Surrogate-model predictions

Task: estimate the estimated HSE06 result for Lu at a site normally held by Hf with a vacant Hf site as its nearest neighbour in monoclinic HfO2.
Answer: neutral binding energy 0.87 eV

Task: estimate the ML-predicted HSE result for Bi on Si's site next to interstitial vanadium (V, which isn't a vacancy) in diamond cubic Si in Fd-3m.
Answer: Eb (positive if bound) for Bi(Si)[0] + vanadium(i)[0] -> (Bi(Si)–vanadium(i))[0] 0.55 eV

Q: What does estimated HSE06 give for Na substituting for Ga next to an extra F atom between lattice sites in wurtzite GaN in P63mc?
A: The fixed-charge binding energy for Na_Ga(-2) + F_i(-1) → Na_Ga–F_i(-3) is -0.28 eV.

Task: estimate the ML-HSE06 result for the nearest-neighbour configuration of substitutional Cl on the C site and substitutional Bi on the C site in 3C-SiC in F-43m.
Answer: binding energy of the neutral pair 0.49 eV